ScNiSi on GaN(000-1) by ML-r²SCAN → interfacial energy 0.60 J m-2
intermetallic Ba2Ir4In13 [Cmc2_1, no. 36] by ML-r²SCAN → bulk elastic modulus 78 GPa